ML-DFT (r2SCAN) gives a-HfO₂ with a Pt₃Ir overlayer, with 4.5 interfacial O atoms per nm² (remark: a learned potential made the glass) a W_sep (unrelaxed) of 2.12 J/m2.